Properties predicted by machine learning for real and hypothetical materials (not calculations):

When the junction between La$_{0.5}$Bi$_{0.5}$InO$_{3}$ and Ba$_{0.5}$Pb$_{0.5}$SnO$_{3}$, coherently strained to (001)-oriented PrScO$_{3}$ is calculated with an ML model of a dielectric-dependent hybrid + spin-orbit coupling (remark: this method failed a lab check), the conduction band offset of Ba$_{0.5}$Pb$_{0.5}$SnO$_{3}$ with respect to La$_{0.5}$Bi$_{0.5}$InO$_{3}$ is -1.6 eV. When the junction between β-In$_{0.5}$Ga$_{1.5}$O$_{3}$ and β-Al$_{0.5}$In$_{0.5}$GaO$_{3}$, coherently strained to ($\bar{2}$01)-oriented β-Al$_{0.5}$Ga$_{1.5}$O$_{3}$ is calculated with an ML model of a dielectric-dependent hybrid + spin-orbit coupling (remark: this method failed a lab check), the conduction band offset of β-Al$_{0.5}$In$_{0.5}$GaO$_{3}$ with respect to β-In$_{0.5}$Ga$_{1.5}$O$_{3}$ is 0.3 eV. When the junction between PbHf$_{0.75}$Ge$_{0.25}$O$_{3}$ and SrHfO$_{3}$, coherently strained to (001)-oriented SrZrO$_{3}$ is calculated with an ML model of a dielectric-dependent hybrid + spin-orbit coupling (remark: this method failed a lab check), the conduction band offset of SrHfO$_{3}$ with respect to PbHf$_{0.75}$Ge$_{0.25}$O$_{3}$ is 1.9 eV. When the junction between K$_{0.5}$Na$_{0.5}$TaO$_{3}$ and Na$_{0.5}$Ag$_{0.5}$TaO$_{3}$, coherently strained to (001)-oriented SrTiO$_{3}$ is calculated with an ML model of a dielectric-dependent hybrid + spin-orbit coupling (remark: this method failed a lab check), the conduction band offset of Na$_{0.5}$Ag$_{0.5}$TaO$_{3}$ with respect to K$_{0.5}$Na$_{0.5}$TaO$_{3}$ is 0.2 eV. When the junction between LaIn$_{0.5}$Y$_{0.5}$O$_{3}$ and BiScO$_{3}$, coherently strained to (001)-oriented LaAl$_{0.25}$Lu$_{0.75}$O$_{3}$ is calculated with an ML model of a dielectric-dependent hybrid + spin-orbit coupling (remark: this method failed a lab check), the conduction band offset of BiScO$_{3}$ with respect to LaIn$_{0.5}$Y$_{0.5}$O$_{3}$ is -2.1 eV. We ran an ML model of a dielectric-dependent hybrid + spin-orbit coupling on β-Ga2O3/β-AlGaO3 on β-In0.25Ga1.75O3(010) (remark: this method failed a lab check) and found that its conduction band offset of β-AlGaO$_{3}$ with respect to β-Ga$_{2}$O$_{3}$ is 1.0 eV. When β-Al0.25In0.25Ga1.5O3/β-AlIn0.25Ga0.75O3 on β-Al0.75In0.25GaO3(001) is calculated with an ML model of a dielectric-dependent hybrid + spin-orbit coupling (remark: this method failed a lab check), the conduction band offset of β-AlIn$_{0.25}$Ga$_{0.75}$O$_{3}$ with respect to β-Al$_{0.25}$In$_{0.25}$Ga$_{1.5}$O$_{3}$ is 0.5 eV. When the junction between BaHf$_{0.75}$Ge$_{0.25}$O$_{3}$ and NaSbO$_{3}$, coherently strained to (001)-oriented Y$_{0.5}$Bi$_{0.5}$ScO$_{3}$ is calculated with an ML model of a dielectric-dependent hybrid + spin-orbit coupling (remark: this method failed a lab check), the conduction band offset of NaSbO$_{3}$ with respect to BaHf$_{0.75}$Ge$_{0.25}$O$_{3}$ is -3.3 eV. We ran an ML model of a dielectric-dependent hybrid + spin-orbit coupling on SrHfO3/KNbO3 on BaTiO3(001) (remark: this method failed a lab check) and found that its conduction band offset of KNbO$_{3}$ with respect to SrHfO$_{3}$ is -3.1 eV. We ran an ML model of a dielectric-dependent hybrid + spin-orbit coupling on β-Al0.5In0.25Ga1.25O3/β-Al0.5Ga1.5O3 on β-Al0.75Ga1.25O3(−201) (remark: this method failed a lab check) and found that its conduction band offset of β-Al$_{0.5}$Ga$_{1.5}$O$_{3}$ with respect to β-Al$_{0.5}$In$_{0.25}$Ga$_{1.25}$O$_{3}$ is 0.1 eV. When the junction between Sr$_{0.5}$Ca$_{0.5}$TiO$_{3}$ and SrZrO$_{3}$, coherently strained to (001)-oriented Ba$_{0.5}$Sr$_{0.5}$ZrO$_{3}$ is calculated with an ML model of a dielectric-dependent hybrid + spin-orbit coupling (remark: this method failed a lab check), the conduction band offset of SrZrO$_{3}$ with respect to Sr$_{0.5}$Ca$_{0.5}$TiO$_{3}$ is 1.8 eV. When BiYO3/BaHf0.75Sn0.25O3 on PbSn0.75Ti0.25O3(001) is calculated with an ML model of a dielectric-dependent hybrid + spin-orbit coupling (remark: this method failed a lab check), the conduction band offset of BaHf$_{0.75}$Sn$_{0.25}$O$_{3}$ with respect to BiYO$_{3}$ is 1.1 eV.